Neural-network predictions for real and hypothetical materials (not calculations):

When U and Zn on each other's sites in Ca4U9Zn15Co12P13 in P63/mcm (charge: 0) is calculated with ML-r2SCAN, the energy to exchange two nearby atoms is 2.10 eV. We ran ML-r2SCAN on Ba as a dilute alloying solute in Ru in No. 194 and found that its heat of solution from its element is 6.11 eV. We ran ML-r2SCAN+rVV10 on MgAg2SiTeSe3 in No. 1 and found that its hole mass is 0.87 m_e. When Zr2Ni2Zn in No. 71 is calculated with ML-r2SCAN, the plasma frequency is 4.02 eV. When Ta3La2Si in Fd-3m is calculated with ML-r2SCAN, the phonon-limited resistivity at 300 K is 214 μΩ cm. When amorphous Te49Al44Ta7 oxide is calculated with ML-HSE06 (remark: a learned potential made the glass), the predicted gap with tail states is 3.86 eV. We ran ML-r2SCAN with HSE06 band edges on zinc oxide (10-10) with a VPt2 overlayer (remark: this method failed a lab check) and found that its electron barrier is -0.11 eV. We ran ML-r2SCAN+rVV10 on TlNaI2 in No. 63 and found that its mean electron mass is 0.43 m_e. When Dy0.6Hf0.4O1.7 on top of gallium nitride is calculated with ML-r2SCAN with hybrid band edges (remark: a learned potential made the glass; this method failed a lab check; 4f levels left out), the electron barrier is 1.61 eV. When an orthorhombic AlInN2(010) [wurtzite (10-10)]/cubic MgSe2(110) junction is calculated with ML-r2SCAN+rVV10 (remark: this method failed a lab check), the work of separation is 1.30 J/m². When SiGe(110) with a tantalum monoboride overlayer is calculated with ML-r2SCAN with HSE06 band edges (remark: this method failed a lab check), the electron barrier is 0.63 eV. We ran ML-r2SCAN+U on Ca5Fe4O9 in No. 8 and found that its shear modulus is 64 GPa.